a-Zr0.81B0.19 was studied in ML-r2SCAN (remark: a learned potential made the glass; the modulus is about 15% above a fully relaxed glass's), where its Young's modulus equals 83 GPa.
amorphous Ti24Te24Se52 was studied in ML-r²SCAN+rVV10 (remark: a learned potential made the glass), where its Young's modulus equals 27.6 GPa.
amorphous Ge56Se23Sb21 was studied in ML-r²SCAN+rVV10 (remark: a learned potential made the glass), where its Young's modulus equals 45.3 GPa.
Within ML-r²SCAN+rVV10, melt-quenched amorphous Al0.59B0.17W0.14K0.1O1.61 (remark: a learned potential made the glass) is found to have a Young's modulus of 73 GPa.